Estimated by a model fitted to DFT

[estimated HSE06] wurtzite AlN, one Sn atom in place of a host Al atom next to the Li_Al substitutional defect: Fermi-level-dependent binding energy at the conduction band's bottom = -0.57 eV
[ML-HSE06] monoclinic ZrO2, nearest-neighbor pair of a Be_Zr substitution and Al substituting for Zr: stabilization energy of the pair in Al_Zr(-1) + Be_Zr(-2) → Al_Zr–Be_Zr(-3) = 0.02 eV
[ML-HSE06] zinc-blende GaAs, Cu_Ga substitutional defect adjacent to Y occupying one Ga site: binding energy (positive if they attract) (Cu_Ga(-1) + Y_Ga(0) → Cu_Ga–Y_Ga(-1)) = 0.1 eV
[ML-HSE06] wurtzite ZnO (P63mc), N atom occupying an O site beside Be in place of one Zn atom: binding energy for Be_Zn(0) + N_O(+3) → Be_Zn–N_O(+3) = 1.08 eV
[ML-predicted HSE06] monoclinic HfO2, substitutional W on the Hf sublattice paired with a Li interstitial: binding energy associated with W_Hf(-1) + Li_i(-1) → W_Hf–Li_i(-2) = 1.1 eV
[surrogate HSE06] bixbyite In2O3, F on O's site next to Sc on In's site: charge-conserving binding energy for F_O(+1) + Sc_In(0) → F_O–Sc_In(+1) = 0.12 eV
[ML-predicted HSE06] rock-salt MgO, Ti on the Mg sublattice paired with interstitial Fe at nearest-neighbour distance: E_B (neutral) = 0.57 eV
[ML-HSE06] hexagonal La2O3 (P-3m1), nearest-neighbor pair of Te in place of one O atom and I on the O site: pair binding energy (I_O(+1) + Te_O(+4) → I_O–Te_O(+5)) = 0.47 eV
[surrogate HSE06] rutile SnO2, Mo at a Sn site next to an extra, interstitial O atom: binding energy associated with Mo_Sn(+2) + O_i(0) → Mo_Sn–O_i(+2) = 0.42 eV
[estimated HSE06] β-Ga2O3, interstitial C beside C in place of one Ga atom: equilibrium binding energy at the conduction band's bottom = 2.89 eV
[ML-predicted HSE06] silicon, Bi on the Si site next to interstitial Mn: binding energy (attraction positive) for Bi_Si(+1) + Mn_i(0) → Bi_Si–Mn_i(+1) = 0.17 eV
[ML-predicted HSE06] CuAu-type InGaAs2, complex of Ta replacing a Ga atom and substitutional Y on the Ga sublattice, an ordered alloy: binding energy (positive if they attract) (Ta_Ga(+2) + Y_Ga(0) → Ta_Ga–Y_Ga(+2)) = 0.04 eV
[ML-HSE06] wurtzite GaN, Lu on the Ga sublattice immediately neighbouring the Ni_i defect: complex binding energy for total charge +2 = 0.2 eV
[estimated HSE06] zinc-blende SiGe, substitutional Be on the Ge sublattice next to interstitial O, an ordered alloy: binding energy of the neutral pair = 0.6 eV
[ML-predicted HSE06] HfZrO4 (Pc), Ge substituting for Hf directly beside the Si_Hf substitutional defect, an ordered alloy: pair binding energy (Ge_Hf(+1) + Si_Hf(+1) → Ge_Hf–Si_Hf(+2)) = 0.41 eV
[surrogate HSE06] bixbyite Sc2O3, C in place of one O atom next to an extra, interstitial Mn atom: defect-pair binding energy for C_O(0) + Mn_i(+1) → C_O–Mn_i(+1) = 2.11 eV
[ML-estimated HSE06] α-Al2O3, O on Al's site next to S on O's site: binding energy (positive if they attract) (between neutral defects) = 2.68 eV
[ML-predicted HSE06] rhombohedral LaAlO3 (R-3c), single Si atom replacing Al next to Cr at an interstitial site: binding energy associated with Si_Al(+1) + Cr_i(0) → Si_Al–Cr_i(+1) = 0.24 eV
[ML-estimated DFT-HSE06] cubic diamond (carbon), vanadium at an interstitial site next to a substitutional O impurity: association energy (> 0 is attractive) for p-type limit, EF = Ev = 0.05 eV
[ML-predicted HSE06] 4H-SiC, complex of the Si_C substitutional defect and substitutional Mg on the Si site at nearest-neighbour separation: binding energy for all-neutral constituents = 1.42 eV
[ML-predicted HSE06] cubic BN, nearest-neighbour pair of S at a site normally held by N and Ti on the B sublattice: binding energy (positive if they attract) (S_N(+1) + Ti_B(0) → S_N–Ti_B(+1)) = 0.12 eV
[surrogate HSE06] 2H-WSe2 (P63/mmc), S on Se's site next to Sc on W's site: binding energy (attraction positive) for S_Se(0) + Sc_W(+1) → S_Se–Sc_W(+1) = 0.39 eV
[ML-estimated HSE06] β-Si3N4, Be on Si's site next to Sn on Si's site: binding energy when E_F lies at mid-gap = 0.13 eV